# Approximate values from a learned model for materials that may not exist (not first-principles results)

[ML-r²SCAN] CoNi2TaN [P4/mmm, No. 123]: bandwidth of hyperbolic dispersion = 0.000 eV
[ML-r²SCAN] Tl3Rh3TiGa2 [P-62m, No. 189]: bandwidth of hyperbolic dispersion = 0.000 eV
[ML-r²SCAN] Ag3Mo2Rh [Cmmm, No. 65]: bandwidth of hyperbolic dispersion = 0.000 eV
[ML-r2SCAN+rVV10] Sn22Te14Ru2Se11 [Immm]: bandwidth of hyperbolic dispersion = 0.000 eV
[ML-r²SCAN] Co6Zn2ON [P4/mmm, No. 123]: bandwidth of hyperbolic dispersion = 0.000 eV
[ML-r²SCAN] Sr3Pt4Al2 [C2/m, No. 12]: bandwidth of hyperbolic dispersion = 0.000 eV
[ML-r²SCAN] V4MoC4 [I4/m, No. 87]: bandwidth of hyperbolic dispersion = 0.000 eV
[ML-r²SCAN] MnV2 [C2/m, No. 12]: bandwidth of hyperbolic dispersion = 0.000 eV
[ML-r2SCAN+rVV10] CuSbAsS [R-3m]: bandwidth of hyperbolic dispersion = 0.003 eV
[ML-r²SCAN] Ca4Al9Zn3Pt4 [Pnma, No. 62]: bandwidth of hyperbolic dispersion = 0.000 eV
[ML-r2SCAN+rVV10] SrAgS2 [I4/mmm, No. 139]: bandwidth of hyperbolic dispersion = 1.374 eV
[ML-r²SCAN] ZrTl5Mg2 [P63cm, No. 185]: bandwidth of hyperbolic dispersion = 0.000 eV
[ML-r²SCAN] Co2Rh4Pd2B [I4/mmm, No. 139]: bandwidth of hyperbolic dispersion = 0.000 eV
[ML-r²SCAN] ScRuCuIn [P2/c, No. 13]: bandwidth of hyperbolic dispersion = 0.000 eV
[ML-r²SCAN] Ca2Zn2Cu8Ge5 [C222, No. 21]: bandwidth of hyperbolic dispersion = 0.000 eV
[ML-r²SCAN] Cr10Si3Sn2Te5 [Cmcm, No. 63]: bandwidth of hyperbolic dispersion = 0.000 eV
[ML-r²SCAN] In4Ga2Bi [Cmmm, No. 65]: bandwidth of hyperbolic dispersion = 0.000 eV
[ML-r²SCAN] Mo6ZrTi2 [P6/mmm, No. 191]: bandwidth of hyperbolic dispersion = 0.000 eV
[ML-r²SCAN] Ga5Zn4V [P4/mmm, No. 123]: bandwidth of hyperbolic dispersion = 0.001 eV
[ML-r2SCAN+rVV10] La6HfPo3Bi3Se5 [I4mm]: bandwidth of hyperbolic dispersion = 0.446 eV
[ML-r2SCAN+rVV10] SrLaIrZn [P21, No. 4]: bandwidth of hyperbolic dispersion = 0.000 eV
[ML-r²SCAN] SrCa2Cu2Si2 [R-3m, No. 166]: bandwidth of hyperbolic dispersion = 0.000 eV
[ML-r²SCAN] Ba4Al12GaNi5Rh6 [Cmmm]: bandwidth of hyperbolic dispersion = 0.000 eV
[ML-r²SCAN] LaCuSi2Ni12Pd16 [I-4m2]: bandwidth of hyperbolic dispersion = 0.000 eV
[ML-r²SCAN] Ba2Mg5Ga5GeAu5 [Pmmm, No. 47]: bandwidth of hyperbolic dispersion = 0.000 eV
[ML-r²SCAN] YPtSi [Pnma, No. 62]: bandwidth of hyperbolic dispersion = 0.000 eV
[ML-r²SCAN] BiAsIr2W4 [P4/mmm, No. 123]: bandwidth of hyperbolic dispersion = 0.000 eV
[ML-r²SCAN] Ca2LaYS4 [P2/m]: bandwidth of hyperbolic dispersion = 0.000 eV
[ML-r²SCAN] YGa4Mn [P-62m, No. 189]: bandwidth of hyperbolic dispersion = 0.000 eV
[ML-r²SCAN] SrTiFe2P2Ir7Ru4 [Amm2, No. 38]: bandwidth of hyperbolic dispersion = 0.000 eV
[ML-r²SCAN] ZrSc9 [C2/m]: bandwidth of hyperbolic dispersion = 0.000 eV